{"compound": "Mo2C/Si(001) metal-semiconductor junction", "method": "ML-r2SCAN", "interface energy [J/m2]": 1.4}